Surrogate-model predictions

Compound & Space group & System & Method & Result \\
\hline
HfO2 & Pca21 & S on the O sublattice directly beside the Na_Hf substitutional defect & ML-estimated HSE06 & binding energy of the pair in charge state +5 4.8 eV \\
4H-SiC & - & germanium atom occupying a silicon lattice site paired with interstitial vanadium & ML-estimated DFT-HSE06 & binding energy Eb ((Ge_{Si}-vanadium_{i})⁻ formed from Ge_{Si}⁰ + vanadium_{i}⁻, positive means attraction) 0 eV \\